| Formula | Symmetry | Case | Method | Remark | Result |
|---|---|---|---|---|---|
| P-3m1 CaI2(0001) on Pm-3m YZn(111), fit 2 | - | - | ML-r2SCAN+rVV10 | this method failed a lab check | work of separation 0.52 J/m² |
| VCuGe4N4 | P-43m, #215 | native nitrogen interstitial (N_i) | an ML model of the study of a defect (r2SCAN, against HSE06's band edges) | further charges may be stable | defect's formation energy in mid-gap, under the growth that favours it 2.92 eV |
| ZrAg3 | Pm-3m | - | ML-DFT (r2SCAN) | - | energy of formation 0.05 eV/atom |
| Cr3Si4 (chromium silicide) | I4/mmm, #139 | (110) slab | ML-RPBE | - | adsorption energy of C by RPBE 2.17 eV |
| Mg4TeS3 | R3m, #160 | - | ML-r2SCAN+rVV10 | - | mean lattice thermal conductivity with one isotope of each element at 300 K by the Boltzmann equation in r2SCAN 11.9 W/(m K) |
| β-Al0.75Ga1.25O3/β-Al1.5In0.25Ga0.25O3 interface, coherently strained to (010)-oriented β-Al0.5In0.25Ga1.25O3 | - | - | an ML model of a dielectric-dependent hybrid + spin-orbit coupling | this method failed a lab check | electron barrier from the first layer into the second 0.20 eV |
| AlP (aluminum phosphide) | F-43m, #216 | beryllium-on-aluminum substitution (BeAl) | ML-hybrid DFT (HSE06) | further charges may be stable | transition level above valence band (0/-1) 0.15 eV |
| crystalline IrRu on amorphous HfO2 | - | - | ML-DFT (r2SCAN) | a learned potential made the glass | unrelaxed work of separation 1.53 J/m² |